Estimates for ideal, clean interfaces

Ir(110) grown on CoSn(10$\bar{1}$0) by ML-estimated r2SCAN+rVV10 -> interfacial work of separation 4.28 J m⁻²
hexagonal Co(10$\bar{1}$1) grown on Ag$_{3}$Sn(001) by ML-estimated r2SCAN+rVV10 -> interfacial work of separation 2.65 J m⁻²
Mo(100) grown on Mg$_{2}$Sn(110) by ML-estimated r2SCAN+rVV10 (remark: this method failed a lab check: work of separation) -> interfacial work of separation 2.76 J m⁻²
Ti(0001) on a LaAlO$_{3}$(10$\bar{1}$4) (rhombohedral perovskite structure) substrate by ML-estimated r2SCAN+rVV10 (remark: this method failed a lab check: a work of adhesion's change between two substrates) -> interfacial work of separation 2.56 J m⁻²
Tl(0001) grown on MoB$_{2}$(10$\bar{1}$4) by ML-estimated r2SCAN+rVV10 -> interfacial work of separation 1.53 J m⁻²
FeCo(110) grown on Pr(0001) by ML-estimated r2SCAN+rVV10 -> interfacial work of separation 3.31 J m⁻²
Ni(100) grown on SrTe(100) by ML-estimated r2SCAN+rVV10 (remark: this method failed a lab check: work of separation) -> interfacial work of separation 1.47 J m⁻²
SnO2(100) [P42/mnm]/Tl2PtCl6(100) [Fm-3m] junction by ML-estimated r2SCAN+rVV10 -> interfacial work of separation 0.28 J m⁻²
hexagonal MoS$_{2}$(0001) grown on CuAlSe$_{2}$(101) by ML-estimated r2SCAN+rVV10 -> interfacial work of separation 0.23 J m⁻²
Al(001) on an IrO$_{2}$(110) (rutile structure) substrate by ML-estimated r2SCAN+rVV10 (remark: this method has passed no lab check, and failed one on pairs that react) -> interfacial work of separation 3.86 J m⁻²
Pd$_{3}$Sn(100) grown on NaTmS$_{2}$(10$\bar{1}$4) by ML-estimated r2SCAN+rVV10 (remark: this method failed a lab check: work of separation) -> interfacial work of separation 1.69 J m⁻²
HfGe$_{2}$(010) grown on GdGaO$_{3}$(100) by ML-estimated r2SCAN+rVV10 (remark: this method failed a lab check: work of separation) -> interfacial work of separation 1.8 J m⁻²
CuAu$_{3}$(110) grown on Rh(110) by ML-estimated r2SCAN+rVV10 -> interfacial work of separation 3.6 J m⁻²
CoGe(001) grown on HfTe$_{5}$(010) by ML-estimated r2SCAN+rVV10 -> interfacial work of separation 1.24 J m⁻²
Ta$_{2}$Ni(110) grown on ZrH$_{2}$(112) by ML-estimated r2SCAN+rVV10 -> interfacial work of separation 3.37 J m⁻²
Pm-3m ScPt(110) on Pm-3m TlBr(110) by ML-estimated r2SCAN+rVV10 (remark: this method failed a lab check: work of separation) -> interfacial work of separation 0.89 J m⁻²